Estimates for ideal, clean interfaces

Q: What does ML-estimated r²SCAN+rVV10 give for a rhombohedral Sb(0001)/tetragonal Hf$_3$Te$_2$(001) junction?
A: The W$_{sep}$ is 0.3 J/m^2.

Task: estimate the ML-estimated r²SCAN+rVV10 result for Cmce LaOS(201) on P4/nmm LiOH(001).
Answer: W$_{sep}$ 0.4 J/m^2

Task: estimate the ML-estimated r²SCAN+rVV10 result for a rock-salt ThP(100)/cubic RbCaF$_3$(100) junction (remark: this method failed a lab check: work of separation).
Answer: W$_{sep}$ 0.7 J/m^2

Task: estimate the ML-estimated r²SCAN+rVV10 result for Pm-3m KTaO3(110) on R-3m CdCN2(11-20).
Answer: W$_{sep}$ 1 J/m^2

Task: estimate the ML-estimated r²SCAN+rVV10 result for a hexagonal Be(0001)/tetragonal Fe$_2$B(211) junction.
Answer: W$_{sep}$ 4.4 J/m^2

Task: estimate the ML-estimated r²SCAN+rVV10 result for a tetragonal TiAl(001)/hexagonal Ti$_2$InN(0001) junction.
Answer: W$_{sep}$ 4.4 J/m^2

Task: estimate the ML-estimated r²SCAN+rVV10 result for an α-Ta(110)/trigonal SrSb$_2$O$_6$(11$\bar{2}$0) junction (remark: this method failed a lab check: work of separation).
Answer: W$_{sep}$ 4.4 J/m^2

Task: estimate the ML-estimated r²SCAN+rVV10 result for Pnma NiSi(111) on R-3m RbHoSe2(10-14) (remark: this method failed a lab check: work of separation).
Answer: W$_{sep}$ 1.1 J/m^2

Task: estimate the ML-estimated r²SCAN+rVV10 result for a face-centered cubic Ag(110)/L12 ThRh$_3$(111) junction.
Answer: W$_{sep}$ 2.5 J/m^2

Task: estimate the ML-estimated r²SCAN+rVV10 result for a tetragonal Ti$_5$Te$_4$(110)/hexagonal Be(0001) junction.
Answer: W$_{sep}$ 1 J/m^2

Q: What does ML-estimated r²SCAN+rVV10 give for a cubic SrPd$_2$(100)/tetragonal Zr$_5$Te$_4$(100) junction?
A: The W$_{sep}$ is 1.2 J/m^2.

Task: estimate the ML-estimated r²SCAN+rVV10 result for a bcc Cr(100)/orthorhombic PbZrO$_3$(001) junction (remark: this method failed a lab check: work of separation).
Answer: W$_{sep}$ 2 J/m^2

Task: estimate the ML-estimated r²SCAN+rVV10 result for a cubic Fe(110)/tetragonal Ta$_3$B$_2$(100) junction.
Answer: W$_{sep}$ 5 J/m^2

Q: What does ML-estimated r²SCAN+rVV10 give for a cubic SrO(100)/cubic Rb$_2$SnCl$_6$(100) junction?
A: The W$_{sep}$ is 0.2 J/m^2.

Q: What does ML-estimated r²SCAN+rVV10 give for a cubic YSb(100)/cubic CdSe(110) junction (remark: this method failed a lab check: work of separation)?
A: The W$_{sep}$ is 0.5 J/m^2.

Q: What does ML-estimated r²SCAN+rVV10 give for a palmierite-type Sr$_3$V$_2$O$_8$(0001)/trigonal ZrS$_2$(0001) junction?
A: The W$_{sep}$ is 0.3 J/m^2.

Task: estimate the ML-estimated r²SCAN+rVV10 result for a body-centered tetragonal In(101)/rhombohedral BaGeF$_6$(01$\bar{1}$2) junction (remark: this method failed a lab check: work of separation).
Answer: W$_{sep}$ 0.4 J/m^2

Q: What does ML-estimated r²SCAN+rVV10 give for a trigonal NiTe$_2$(0001)/cubic SrTe(100) junction (remark: this method failed a lab check: work of separation)?
A: The W$_{sep}$ is 0.4 J/m^2.

Q: What does ML-estimated r²SCAN+rVV10 give for a cubic YPt$_3$(100)/cubic HfRu(111) junction?
A: The W$_{sep}$ is 5.1 J/m^2.

Task: estimate the ML-estimated r²SCAN+rVV10 result for Fd-3m Si(110) on Ibam SiS2(100).
Answer: W$_{sep}$ 0.2 J/m^2

Q: What does ML-estimated r²SCAN+rVV10 give for an orthorhombic Ru$_5$Si$_3$(010)/orthorhombic Ca$_3$GeO(121) junction (remark: this method failed a lab check: work of separation)?
A: The W$_{sep}$ is 2.4 J/m^2.

Q: What does ML-estimated r²SCAN+rVV10 give for a hexagonal Zr$_5$Ge$_3$(0001)/cubic Na$_2$S(111) junction (remark: this method failed a lab check: work of separation)?
A: The W$_{sep}$ is 1.3 J/m^2.

Task: estimate the ML-estimated r²SCAN+rVV10 result for a cubic ScAs(100)/mullite-type Bi$_2$Al$_4$O$_9$(001) junction (remark: this method failed a lab check: work of separation).
Answer: W$_{sep}$ 0.9 J/m^2

Task: estimate the ML-estimated r²SCAN+rVV10 result for a tetragonal YB$_4$(001)/monoclinic TaON(100) junction (remark: this method failed a lab check: work of separation).
Answer: W$_{sep}$ 2.5 J/m^2

Q: What does ML-estimated r²SCAN+rVV10 give for a monoclinic MgWO$_4$(010)/orthorhombic AlGaN$_2$(010) [wurtzite (10-10)] junction?
A: The W$_{sep}$ is 1.6 J/m^2.

Q: What does ML-estimated r²SCAN+rVV10 give for an orthorhombic TaNi$_3$(100)/cubic YB$_{12}$(111) junction?
A: The W$_{sep}$ is 5.9 J/m^2.

Task: estimate the ML-estimated r²SCAN+rVV10 result for F-43m TbNiSb(110) on P63/mmc BN(0001).
Answer: W$_{sep}$ 0.4 J/m^2

Q: What does ML-estimated r²SCAN+rVV10 give for Rh(001) on SrMoO3(110) (cubic perovskite structure) (remark: this method has passed no lab check, and failed one on pairs that react)?
A: The W$_{sep}$ is 2.6 J/m^2.

Q: What does ML-estimated r²SCAN+rVV10 give for a rhombohedral Ba$_3$Nb$_2$O$_8$(0001)/cubic Rb$_2$Te(111) junction?
A: The W$_{sep}$ is 0.7 J/m^2.

Task: estimate the ML-estimated r²SCAN+rVV10 result for a cubic ThN(100)/orthorhombic PdSi(011) junction.
Answer: W$_{sep}$ 2.5 J/m^2

Task: estimate the ML-estimated r²SCAN+rVV10 result for a hexagonal Ti$_2$GaC(0001)/trigonal CaZn$_2$P$_2$(0001) junction (remark: this method failed a lab check: work of separation).
Answer: W$_{sep}$ 2.9 J/m^2

Task: estimate the ML-estimated r²SCAN+rVV10 result for a hexagonal ZnS(0001)A [4H polytype]/rhombohedral Ca$_2$AsI(0001) junction.
Answer: W$_{sep}$ 0.7 J/m^2